Learned estimates of DFT results for possibly hypothetical materials (not first-principles results):

Within ML-r²SCAN+rVV10 with HSE06 band edges, Al(001) on B2O3(01−11) (trigonal boria structure) is found to have an n-type barrier height of 3.0 eV. Pt(001) on CeO2(110) (fluorite structure) was studied in ML-r²SCAN+rVV10 with HSE06 band edges, where its n-type barrier height equals 1.1 eV.